Within ML-r2SCAN+rVV10, melt-quenched amorphous Si–Sr–B–Ca–O (15.4 at.% Si, 12.6 at.% Sr, 6.9 at.% B, 5.7 at.% Ca and 59.4 at.% O) (remark: a learned potential made the glass) is found to have a mass density of 3.27 g/cc.
melt-quenched amorphous La–Ti–Zr–Ta–O (21.2 at.% La, 9.5 at.% Ti, 4 at.% Zr, 1.8 at.% Ta and 63.4 at.% O) was studied in ML-r2SCAN+rVV10 (remark: a learned potential made the glass), where its mass density equals 5.82 g/cc.
melt-quenched amorphous GeAsTeSe (atomic ratio Ge:As:Te:Se = 15:20:45:20) was studied in ML-r2SCAN+rVV10 (remark: a learned potential made the glass), where its mass density equals 5.04 g/cc.
Within ML-r2SCAN+rVV10, melt-quenched amorphous La–Hf–Ta–O (14.5 at.% La, 13.1 at.% Hf, 6.9 at.% Ta and 65.4 at.% O) (remark: a learned potential made the glass) is found to have a mass density of 7.77 g/cc.
Within ML-r2SCAN, a-FeTiP (atomic ratio Fe:Ti:P = 64:28:8) (remark: a learned potential made the glass) is found to have a mass density of 6.49 g/cc.
melt-quenched amorphous Hf–Si–Ti–O–N (14.1 at.% Hf, 13.7 at.% Si, 10.3 at.% Ti, 34.1 at.% O and 27.9 at.% N) was studied in ML-r2SCAN+rVV10 (remark: a learned potential made the glass), where its mass density equals 6.02 g/cc.
Within ML-r2SCAN+rVV10, melt-quenched amorphous Sn–Mg–Zn–P–O (22.1 at.% Sn, 4.6 at.% Mg, 4.6 at.% Zn, 4.3 at.% P and 64.3 at.% O) (remark: a learned potential made the glass) is found to have a mass density of 5.65 g/cc.
melt-quenched amorphous B–Ca–Si–O (27.9 at.% B, 7.3 at.% Ca, 5.3 at.% Si and 59.6 at.% O) was studied in ML-r2SCAN+rVV10 (remark: a learned potential made the glass), where its mass density equals 2.30 g/cc.
Within ML-r2SCAN, a-MgCa (atomic ratio Mg:Ca = 62:38) (remark: a learned potential made the glass) is found to have a mass density of 2.05 g/cc.
Within ML-r2SCAN+rVV10, melt-quenched amorphous Zn–Sn–Ga–In–O (21.7 at.% Zn, 12.9 at.% Sn, 3.8 at.% Ga, 3.3 at.% In and 58.2 at.% O) (remark: a learned potential made the glass) is found to have a mass density of 6.12 g/cc.
amorphous Ge38As19Sb14Te29 was studied in ML-r2SCAN+rVV10 (remark: a learned potential made the glass), where its mass density equals 5.48 g/cc.
amorphous Ge50Hf50 was studied in ML-r2SCAN+rVV10 (remark: a learned potential made the glass), where its mass density equals 10.06 g/cc.
melt-quenched amorphous W–Si–Zr–O–N (14.1 at.% W, 8.8 at.% Si, 6.5 at.% Zr, 65.6 at.% O and 4.9 at.% N) was studied in ML-r2SCAN+rVV10 (remark: a learned potential made the glass), where its mass density equals 4.81 g/cc.
Within ML-r2SCAN+rVV10, melt-quenched amorphous GaSbTeSe (atomic ratio Ga:Sb:Te:Se = 15:5:57:23) (remark: a learned potential made the glass) is found to have a mass density of 5.39 g/cc.
Within ML-r2SCAN+rVV10, melt-quenched amorphous Ta–Zn–Y–La–O–N (21.1 at.% Ta, 8.4 at.% Zn, 4.7 at.% Y, 2.2 at.% La, 48.4 at.% O and 15.3 at.% N) (remark: a learned potential made the glass) is found to have a mass density of 7.63 g/cc.
Within ML-r2SCAN+rVV10, amorphous W77Zr23 oxide (remark: a learned potential made the glass) is found to have a mass density of 5.36 g/cc.
amorphous Mo42W30Al28 oxide was studied in ML-r2SCAN+rVV10 (remark: a learned potential made the glass), where its mass density equals 4.56 g/cc.
Within ML-r2SCAN+rVV10, melt-quenched amorphous Si–B–O–N (30.2 at.% Si, 8 at.% B, 40.1 at.% O and 21.6 at.% N) (remark: a learned potential made the glass) is found to have a mass density of 2.41 g/cc.
melt-quenched amorphous Si–B–Ca–O–N (36.1 at.% Si, 4.3 at.% B, 2.6 at.% Ca, 8.6 at.% O and 48.5 at.% N) was studied in ML-r2SCAN+rVV10 (remark: a learned potential made the glass), where its mass density equals 2.89 g/cc.
Within ML-r2SCAN+rVV10, melt-quenched amorphous Ta–Ti–Nb–Si–O (14.5 at.% Ta, 10 at.% Ti, 3.9 at.% Nb, 1.8 at.% Si and 69.7 at.% O) (remark: a learned potential made the glass) is found to have a mass density of 5.82 g/cc.
melt-quenched amorphous Ti–Ge–Si–O (20.7 at.% Ti, 8.3 at.% Ge, 4.3 at.% Si and 66.7 at.% O) was studied in ML-r2SCAN+rVV10 (remark: a learned potential made the glass), where its mass density equals 3.65 g/cc.
Within ML-r2SCAN+rVV10, amorphous Ta55Zn33Ti12 oxide (remark: a learned potential made the glass) is found to have a mass density of 6.94 g/cc.
amorphous B58Si27Sr15 oxide was studied in ML-r2SCAN+rVV10 (remark: a learned potential made the glass), where its mass density equals 2.55 g/cc.
melt-quenched amorphous GeSbSe (atomic ratio Ge:Sb:Se = 18:25:57) was studied in ML-r2SCAN+rVV10 (remark: a learned potential made the glass), where its mass density equals 4.92 g/cc.
Within ML-r2SCAN+rVV10, melt-quenched amorphous SiAsSbSe (atomic ratio Si:As:Sb:Se = 38:3:9:50) (remark: a learned potential made the glass) is found to have a mass density of 3.61 g/cc.
a-IrNiBC (atomic ratio Ir:Ni:B:C = 40:27:17:16) was studied in ML-r2SCAN (remark: a learned potential made the glass), where its mass density equals 13.64 g/cc.
Within ML-r2SCAN+rVV10, melt-quenched amorphous AsSeS (atomic ratio As:Se:S = 7:88:5) (remark: a learned potential made the glass) is found to have a mass density of 4.11 g/cc.
a-TiNiP (atomic ratio Ti:Ni:P = 58:19:23) was studied in ML-r2SCAN (remark: a learned potential made the glass), where its mass density equals 5.31 g/cc.
melt-quenched amorphous In–Sn–Ge–O (17 at.% In, 13.4 at.% Sn, 5.8 at.% Ge and 63.8 at.% O) was studied in ML-r2SCAN+rVV10 (remark: a learned potential made the glass), where its mass density equals 6.42 g/cc.
melt-quenched amorphous Ta–Ge–O (19.5 at.% Ta, 10.5 at.% Ge and 69.9 at.% O) was studied in ML-r2SCAN+rVV10 (remark: a learned potential made the glass), where its mass density equals 6.30 g/cc.
melt-quenched amorphous Si–Sn–O (26 at.% Si, 7.3 at.% Sn and 66.7 at.% O) was studied in ML-r2SCAN+rVV10 (remark: a learned potential made the glass), where its mass density equals 3.02 g/cc.
melt-quenched amorphous GeAsSe (atomic ratio Ge:As:Se = 7:29:64) was studied in ML-r2SCAN+rVV10 (remark: a learned potential made the glass), where its mass density equals 4.32 g/cc.